formula & symmetry & system & theory & remark & result \\
\hline
ScOsB2 & Pnma & - & ML-PBEsol+SOC & - & electrical resistivity at 300 K 141 μΩ·cm \\
single-layer InSe/Fe(110) & - & - & ML-r2SCAN+rVV10 with HSE06 band edges & this method failed a lab check & n-type SBH 0.65 eV \\
Ti & P63/mmc & dilute Ca impurity & ML-r²SCAN & - & solution energy relative to the elemental solute 2.17 eV \\
Tb2Co(SO4)2(TeO3)2 & P-1 & temperature: 300 K & ML-r2SCAN+U & - & kL (no isotope scattering) 1.58 W/m·K \\
amorphous Si84B16 oxynitride with 66% N & - & - & ML-r2SCAN with HSE06's shift & a learned potential made the glass; this method failed a lab check & predicted optical band gap (Tauc) 4.77 eV \\
In0.5Ga0.5P/ZnSe0.75Te0.25 on In0.5Ga0.5P(001) & - & - & ML-HSE06+SOC & this method failed a lab check & conduction band lineup (ZnSe0.75Te0.25 measured from In0.5Ga0.5P) 0.06 eV \\
Au4In3Pb3 & P3m1 & - & ML-r²SCAN & - & predicted band gap 0.00 eV \\
VNi2Cu & Fm-3m & - & ML-r²SCAN & - & plasma energy ħω_p 3.79 eV \\
La2MgS4 & Pmmm & - & ML-r²SCAN & - & ε_elec from r2SCAN 5.95 \\
face-centered cubic Ni & - & dilute Fe impurity & ML-r²SCAN & - & solution energy relative to the elemental solute -0.20 eV \\
β-Al1.25In0.5Ga0.25O3/β-Ga2O3 on β-AlGaO3(010) & - & - & an ML model of a dielectric-dependent hybrid+SOC & this method failed a lab check & valence band lineup (β-Al1.25In0.5Ga0.25O3 measured from β-Ga2O3) -0.08 eV \\
CaLa2Ta2O9 & Cmc21 & K-on-La substitution (KLa), under the most favorable growth conditions for the defect & ML-r2SCAN with HSE06 band edges & further charges may be stable & defect formation enthalpy with the Fermi energy at midgap 0.57 eV \\
In0.25Ga0.75As0.625P0.375/GaP0.375Sb0.625 on Si(001) & - & - & ML-HSE06+SOC & this method failed a lab check & conduction band lineup (GaP0.375Sb0.625 measured from In0.25Ga0.75As0.625P0.375) 0.07 eV \\
Ca2LaTaO6 & Pc & La vacancy & ML-HSE & further charges may be stable & charge-state transition level (1+/0) referenced to the VBM 1.34 eV \\
LaGaO3–K0.5Ag0.5TaO3 heterointerface, strained to SrTiO3 (001) & - & - & an ML model of a dielectric-dependent hybrid+SOC & this method failed a lab check & conduction band lineup (K0.5Ag0.5TaO3 measured from LaGaO3) -1.93 eV \\
Pnma Co2Si(100) on Pm-3m TbHg(110) & - & - & ML-r2SCAN+rVV10 & this method failed a lab check & interfacial work of separation 3.74 J m⁻² \\
GeSn4O(11-3) surface & C2/c & - & ML-r2SCAN+rVV10 & - & vacuum work function 4.34 eV \\
YBi7S12 & P21/m & - & ML-r2SCANh & - & static dielectric constant 58.2 \\
Li in Ag at 600 K & - & - & ML-r²SCAN & - & grain-boundary segregation free energy ΔG_seg -0.09 eV \\
Ta2Mo3O12 & Pbcn & neutral O-site vacancy (VO), O-rich limit & ML-r²SCAN & - & energy of formation 5.21 eV \\
GaIr3B2 & P6/mmm & (11-21) surface & ML-RPBE & - & adsorption energy of CH3 calculated with the RPBE functional 0.50 eV \\
In0.5Al0.0625Ga0.4375As–In0.375Al0.375Ga0.25As heterointerface, strained to ZnSe0.375Te0.625 (001) & - & - & ML-HSE06+SOC & this method failed a lab check & conduction band lineup (In0.375Al0.375Ga0.25As measured from In0.5Al0.0625Ga0.4375As) 0.33 eV \\
amorphous Na43Co28Si20Al9 oxide & - & - & ML-r2SCAN+rVV10 & a learned potential made the glass & formation energy per atom -2.39 eV per atom \\
a-La0.8Hf0.2Te1.6 on a 4H-SiC substrate & - & - & ML-r2SCAN with hybrid band edges & a learned potential made the glass; this method failed a lab check & conduction band offset (La0.8Hf0.2Te1.6 relative to 4H-SiC) 0.20 eV \\
ThMg2Tl7Pt3Pb5 & P21 & - & ML-GGA-PBEsol & - & E_form -0.25 eV per atom \\
Ti8SnSi7 & Pmma & (102) surface & ML-r²SCAN & - & surface energy 1.61 J m⁻² \\
BaY2Si2O7F2 & P-1 & K-on-Ba substitution (KBa) & ML-HSE & further charges may be stable & acceptor ionization energy (0/1-) 0.69 eV \\
LiHgInTe3 & Cc & - & ML-HSE06+D3 & - & predicted band gap 1.54 eV \\
Hg0.625Zn0.375S–Ge heterointerface, strained to InAs (001) & - & - & ML-HSE06+SOC & this method failed a lab check & conduction band lineup (Ge measured from Hg0.625Zn0.375S) 0.24 eV \\
Cu6TiVSe8 & P-4m2 & - & ML-GGA-PBEsol & - & shear modulus 19.2 GPa \\
InP0.6875Sb0.3125–In0.625Ga0.375P heterointerface, strained to GaSb (110) & - & - & ML-HSE06+SOC & this method failed a lab check & valence band lineup (InP0.6875Sb0.3125 measured from In0.625Ga0.375P) 0.22 eV \\
In0.25Ga0.75As0.125Sb0.875–AlAs0.25Sb0.75 heterointerface, strained to GaSb (001) & - & - & ML-HSE06+SOC & this method failed a lab check & conduction band lineup (AlAs0.25Sb0.75 measured from In0.25Ga0.75As0.125Sb0.875) 0.53 eV \\